Estimates, from a fitted model

Table. ML-estimated forbidden gap [eV].
Al0.1Cd0.9Sb0.06Te0.94 is 1.46
CsZr0.24W1.76O6 is 3.44
ordered Mg0.5Cd0.5SiAs2 is 1.84
As2 Be1 Ge1 is 1.44
V2MoO7 (P21/c) is 1.44
Fe2 Se4 Zn1 (I-42m, tetragonal) is 0.52
Mn1 Sn2 Te4 is 0.37
Ag1 In1 S4 Si1 is 2.89
LiMgSb0.97N0.03 is 1.06
Cr1 P2 Se6 is 0.98
Cr2 Fe1 Pr1 Te6 is 0.08
Nd0.99Lu0.01CrO3 is 3.12
Ag1 Be1 P1 is 0.95
Na1 Nd1 Se4 is 1.60
B4 O10 Sr1 Tm2 is 6.57
Fe10 Li9 Si3 Te25 is 0.47